# Neural-network predictions (not first-principles results)

* triclinic Mn3Ga3Co2Te3S5 (space group P-1): ML-r²SCAN bandgap (r2SCAN, SOC not included) 0.62 eV
* orthorhombic Ba2Sr5Zn (space group Pbam): ML-r²SCAN total density of states (TDOS) at EF 0.80 per eV per atom
* La6Sc4InAg5Ir (space group P4mm): ML-r²SCAN spin polarization of the density of states at the Fermi level 6 %
* monoclinic ThZrMn4B8O24 (space group P2/c): ML-r2SCAN+U largest sphere-integrated spin magnetisation 2.66 Bohr magnetons
* tetragonal CdZnSe2 (space group P-4m2): ML-r²SCAN lattice contribution to the permittivity ε_latt 3.46
* monoclinic Bi3GaO6 (space group P2_1/c): ML-r²SCAN E_coh (SOC) 3.77 eV atom⁻¹
* tetragonal AgBi4Cl13 (space group I-4): ML-r2SCAN shifted to the HSE06 gap with spin–orbit coupling refractive index perpendicular to the c axis at 589 nm 2.32
* tetragonal La3RuTi2 (space group P4/mmm): ML-r²SCAN interband imaginary permittivity ε″ at 1 eV 47.6
* triclinic Cs2GeO2S (space group P-1): ML-r2SCAN shifted to the HSE06 gap direct absorption onset at α = 10 μm⁻¹ 5.32 eV
* Ni3Nb6O11 (space group R3m): ML-r²SCAN lattice contribution to the permittivity ε_latt 7.8
* LaCaAgGa (space group R3m): ML-r2SCAN+rVV10 modulus of hydrostatic compression 39 GPa
* triclinic NbInHf2O8 (space group P-1): ML-r²SCAN birefringence Δn 0.108
* rhombohedral Sr6Tb2Ni3Pt6 (space group R-3m): ML-r²SCAN (remark: probably metallic, and in good metals electrons carry most of the heat) minimum lattice thermal conductivity κ_min 0.455 W/m-K
* triclinic Tl2RuBr2F4 (space group P-1): ML-r2SCAN shifted to the HSE06 gap direct absorption onset at α = 1 μm⁻¹ 1.88 eV
* orthorhombic TmIn (space group Cmcm): ML-r²SCAN interband imaginary permittivity ε″ at 0.5 eV 30.9
* orthorhombic Rb2Cu(TiO3)2 (space group Fdd2): ML-r2SCAN and HSE06 maximum g33 over all directions 123 mV m/N
* Zn5Bi4Ga4Se17 (space group P-1): ML-r2SCAN+rVV10 net spin moment 0.000 μB per atom
* rhombohedral La3GdTi4O14 (space group R-3m): ML-r²SCAN mh* (∥ c) 3.0 m_e
* Ag2CaAsSe4 (space group I-42m): ML-r²SCAN interband imaginary permittivity ε″ at 2 eV 4.74
* Sm2Ag2Sn2Os (space group Aea2): ML-r²SCAN Debye temperature θD 236 K
* CaMnIn2O6 (space group P21/c): ML-r2SCAN+U mass-specific isochoric heat capacity at 298 K 0.461 J/g·K
* cubic Ho2Tc2O7 (space group Fd-3m): ML-r²SCAN modulus of hydrostatic compression 208 GPa
* Mn4Al3Sn (space group Im-3m): ML-r²SCAN total density of states (TDOS) at EF 0.477 per eV per atom
* orthorhombic Hf6Mg7Zn2In2Sn7 (space group Cmmm): ML-r²SCAN free-carrier plasma energy without interband screening 4.02 eV
* orthorhombic Rb2GeO3 (space group Pmn2_1): ML-r²SCAN estimated derivative of the band gap with respect to ln V -3.87 eV
* triclinic C5H9PbClN2Se3 (space group P-1): ML-r2SCAN+rVV10 Poisson's ratio 0.309
* trigonal AuSb3F18 (space group P-3): ML-r2SCAN+rVV10 shifted to the HSE06 gap direct absorption onset at α = 1 μm⁻¹ 3.62 eV
* Ca4Mn2O7 (space group Cmce): ML-r2SCAN+U paramagnetic Curie–Weiss temperature -221 K
* P4/mmm CoPt(100) on Pbcm TlF(100): ML-r2SCAN+rVV10 shortest interatomic distance across the interface 2.48 Å
* Sr3TcRu2F18 (space group Cmm2): ML-r2SCAN+U and HSE06 intensity of the strongest infrared line 1088 km/mol
* tetragonal FeRh3In2 (space group P4/mmm): ML-r²SCAN D_calc 10.7 g/cm3
* tetragonal MgOIr2 (space group P4/mmm): ML-r²SCAN μ_0M_s 0.016 T